compound	space group	system	functional	formation energy of a close antisite pair [eV]
ordered Cd₀.₇₅Zn₀.₂₅Se	I-42m	Cd–Zn antisite pair, charge: 0	ML-r²SCAN+rVV10	0.02
V₁₅Fe₅Se₁₆	C2/m	Se–Fe antisite pair, charge: 0	ML-r2SCAN	3.51
Tb₂Mg	I4/mmm	Tb–Mg antisite pair, charge: 0	ML-r2SCAN	1.01
Ca₆ZnF₂	Immm	Zn–F antisite pair, charge: 0	ML-r2SCAN	1.55
EuWO₄F	P2₁/c	Eu–W antisite pair, charge: 0	ML-r2SCAN	4.82
Mg9In2SbMo	P21/c	Mo and Mg on each other's sites, charge: 0	ML-r2SCAN	1.65
Cu₂MnZn	I4mm	Cu–Mn antisite pair, charge: 0	ML-r2SCAN	-0.03
Ru₂FeAl	Fm-3m	Fe–Al antisite pair, charge: 0	ML-r2SCAN	0.48
Sc₂Ni₂Sn₃	Cmcm	Ni–Sn antisite pair, charge: 0	ML-r2SCAN	1.42
Cs₃OBr	Pm-3m	Cs–Br antisite pair, charge: 0	ML-r2SCAN	2.19
NiGa₂	Fm-3m	Ga–Ni antisite pair, charge: 0	ML-r2SCAN	1.82
Na2Cr2O7	P-1	Na and Cr on each other's sites, charge: 0	ML-r2SCAN	4.20